Estimates, from a fitted model

Columns: ML-estimated bandgap [electron-volts]; ML-estimated Debye temperature [kelvin]; ML-estimated polycrystalline Young's modulus [gigapascals]; ML-estimated volume per atom [Å³]; ML-estimated thermal conductivity [W/mK]
Mg2Si3C2: 1.8, 690, 183, 13.6, 11.4
Al0.62Cu0.635Ge0.375S1.3O0.7: 2.8, 350, 75, 18.1, 1.64
AgGa0.3In0.7Te2: 1.1, 160, 41.4, 32, 1.07
Na2Cu2SnS4: 1.7, 260, 46.2, 21, 1.13
Tl4PbTe2.8La0.2: 0.34, 120, 39.6, 32, 0.471
Tb4InSbS9: 2.1, 270, 78, 22, 0.73
NdCr3Ru4O12: 0.33, 510, 221, 10.3, 5.0
Ba3CuPtO6 [C2/c]: 1.7, 300, 113, 15.6, 1.44
Ag6CoSe4: 0.58, 160, 44.3, 20, 0.296
Cd0.53Mn0.47Te [F-43m, no. 216]: 2.1, 160, 33.1, 33, 1.98
K2Na9Ni4H19: 2.5, 380, 38.8, 12.6, 2.31
Zn2AgB3O7: 3.9, 510, 155, 10.2, 3.94
Sn0.2Te0.3Pb0.8Se0.7: 0.07, 180, 64, 30, 0.95
LiErCu16Sn2S14: 1.4, 270, 65, 17.3, 0.82
TlAl(CN)4: 5.5, 180, 19.2, 20, 2.33
Pb0.9Cd0.1Te: 0.35, 170, 58, 33, 1.19